Estimates, from a fitted model

Table. ML-estimated energy gap [eV].
Ag2HgP2S6: 2.25
KLaSe3Zn: 2.73
Ge0.9SPb0.1: 1.44
K2MgO2: 4.31
In1.84Ag0.16Se2.95: 1.35
Sr2Al0.8NbGa0.2O6: 3.92
B21CsLi8O36: 7.08
Y0.05Cd0.95O: 2.76
Ag9PbSb9Se19: 0.76
Sn0.03Pb0.97Br2: 3.67
Cd3Fe3K8Te10: 1.58
CeKTe2: 2.02
Ba0.96Sr0.04O: 4.23
CsGa5S12Zn4: 3.40
NNaZn: 1.43
Al0.1Ga1.9O3: 5.06
CdS4SiZn: 3.50
GdRbTe3Zn: 2.04
P-1 LaFeVO5: 1.43
TlPd2I5: 1.35
P4/nmm DyN0.02Br0.98O: 5.27
K3SbSe11Ta2: 1.55
Ge0.31Pb0.69Se: 0.36
Pmn21 Ag3PSe4: 1.62
Ru0.02Ni0.98O: 3.52
Tm0.9Dy0.1MnO3: 1.29
FeS0.1O0.9: 1.46
MnPSe: 1.34
Cr2InLiMo2O11: 2.01
EuAsS0.2O3.8: 2.72
LaSBr: 3.67
Zn1.96Mg0.04SbN3: 1.72